# A fitted model's guesses for known or invented materials (not calculations)

Bi2HgO4 [#2]
functional: ML-r2SCAN
static dielectric constant κ: 23.1

Pd(SO3)2 [#14]
functional: ML-r2SCAN and r2SCAN+rVV10
static dielectric constant κ: 6.8

YbPtO(AsO4) [#2]
functional: ML-r2SCAN+U and HSE06
static dielectric constant κ: 10.1

Mg2SeS [#40]
functional: ML-r2SCAN
static dielectric constant κ: 6.48

Ba3Si2GeF18 [#166]
functional: ML-r2SCAN and r2SCAN+rVV10
static dielectric constant κ: 6.9

CdAl4As4S [P1]
functional: ML-r2SCAN
static dielectric constant κ: 10.4

Sr4Ti3O10 [#2]
functional: ML-r2SCANh
static dielectric constant κ: 100

Cu3TaTeO2S [Cm]
functional: ML-r2SCAN
static dielectric constant κ: 8.9

BaSrGa2CuO6 [#12]
functional: ML-r2SCAN and HSE06
static dielectric constant κ: 12.0

ScVO2(TeO3)2 [Cc]
functional: ML-r2SCAN
static dielectric constant κ: 16.7

Pb2ZrTiO6 [#99]
functional: ML-PBE0
static dielectric constant κ: 101

YCr(BSe3)2 [#62]
functional: ML-r2SCAN+U, with HSE06's ε∞
static dielectric constant κ: 12.1

RbCr3SiSe3S4 [#143]
functional: ML-r2SCAN and r2SCAN+rVV10
static dielectric constant κ: 9.8

Sc3MnFeS7 [#173]
functional: ML-r2SCAN and HSE06
static dielectric constant κ: 19.3

Mg5TeSe4 [#166]
functional: ML-r2SCAN and r2SCAN+rVV10
static dielectric constant κ: 16.3

Sm3Si6N11 [#100]
functional: ML-r2SCAN
static dielectric constant κ: 13.1

TbAl2O4Br [#10]
functional: ML-r2SCAN
static dielectric constant κ: 11.1

Ta2Sn2O7 [Fd-3m]
functional: ML-r2SCAN
static dielectric constant κ: 170

olivine CoPO4
functional: ML-r2SCAN+U and HSE06
static dielectric constant κ: 12.1

Bi2HgS4 [#12]
functional: ML-r2SCAN and r2SCAN+rVV10
static dielectric constant κ: 40.7

Sc3Al2As5 [#5]
functional: ML-HSEsol
static dielectric constant κ: 18.6

CeAgSe2 [I41md]
functional: ML-r2SCANh
static dielectric constant κ: 21.8

Na3SnGe2Sb3O15 [#15]
functional: ML-r2SCAN
static dielectric constant κ: 10.9

P [#96]
functional: ML-r2SCAN
static dielectric constant κ: 8.8